crystal & method & remark & unrelaxed work of separation [J/m²] \\
\hline
a-HfSiO$_4$–Sb$_3$Ru interface & ML-r²SCAN & a learned potential made the glass & 0.13 \\
a-ZrO$_2$–Ta$_3$Ag interface & ML-r²SCAN & a learned potential made the glass & 2.04 \\
a-Al$_2$O$_3$–crystalline W$_3$Rh interface & ML-r²SCAN & a learned potential made the glass & 2.47 \\
a-Al$_2$O$_3$–crystalline Sc interface & ML-r²SCAN & a learned potential made the glass & 4.69 \\